ML-r²SCAN gives a neutral Se vacancy in Sc3SeTe3 (space group Cmm2) (Se-rich) an E_form of 4.44 eV.

ML-r2SCAN on a learned potential's paths gives oxygen vacancy (v(O)) diffusion in scandium oxide (space group P21/c, #14) (ion charge: -2, path: the easiest) an activation energy for migration of 0.76 eV.

ML-r2SCAN+rVV10 with HSE06 band edges predicts that the full-Heusler Co2FeAl(100)/α-BaCu2Se2(001) interface (remark: this method failed a lab check) has an n-type barrier height of 1.04 eV.

ML-r²SCAN gives La2Rh3C2 (space group P21/c, #14) a B0 of 130 GPa.

ML-r2SCAN+rVV10 gives La3Fe4Al7 (space group C2/m, #12) a heat of formation of -0.25 eV per atom.

ML-r²SCAN predicts that the (11-20) AgSn2As surface (space group R-3m, #166) has a work function of 4.27 eV.

an ML model of a dielectric-dependent hybrid+SOC predicts that the NaTaO3/NaNb0.75Ta0.25O3 heterojunction on SrZr0.25Ti0.75O3(001) (remark: this method failed a lab check) has a band offset CBM(NaTa0.25Nb0.75O3) − CBM(NaTaO3) of -0.63 eV.

ML-HSE06 predicts that Cu11Si2AgPt5 (space group Pc, #7) has an estimated VBM–CBM gap of 0.00 eV.

ML-r2SCAN+U+rVV10 gives CsV2Cl8 (space group C222) an estimated VBM–CBM gap of 0.00 eV.

ML-r²SCAN gives CdIn15O24 (space group R-3, #148) a plasma frequency ωp of 0.93 eV.

ML-r²SCAN predicts that amorphous As0.42Se0.35S0.23 (remark: a learned potential made the glass) has a static relative permittivity of 10.2.

ML-r2SCAN+rVV10 with HSE06 band edges gives chalcopyrite AgInTe2(001) with an orthorhombic GeS(001) overlayer a band offset VBM(GeS) − VBM(AgInTe2) of 0.10 eV.